Predictions of a model fitted to DFT for possibly hypothetical materials (not calculations).

Sn (100) deposited on N-terminated Ta2N (11−21); ML-r2SCAN+rVV10 (remark: this method failed a lab check); interfacial work of separation: 1.21 J/m^2
Al4C2SeS in I-4, F on S's site; ML-r2SCAN with HSE06 band edges (remark: further charges may be stable); (1+/0) level relative to the valence band maximum: 2.23 eV
CaWO4 in I41/a, Cl on O's site; ML-r2SCAN with HSE06 band edges (remark: further charges may be stable); (1+/0) level relative to the valence band maximum: 3.79 eV
BaLaCaNbO6 in P1; ML-r2SCAN; low-frequency dielectric constant: 31.9